Mg2VWO6 (magnesium vanadium tungsten oxide) (space group P1, No. 1) | ML-r²SCAN+U (remark: without LO-TO splitting) | top optical phonon 762 cm-1
Sr4RhO6 (strontium rhodium oxide) (space group R-3c, No. 167) | ML-r²SCAN (remark: without LO-TO splitting) | top optical phonon 554 cm-1
ErTeS3F (space group P21/c, No. 14) | ML-r²SCAN (remark: without LO-TO splitting) | top optical phonon 431 cm-1
In2SbP (space group P-4m2) | ML-HSE (remark: without LO-TO splitting) | top optical phonon 287 cm-1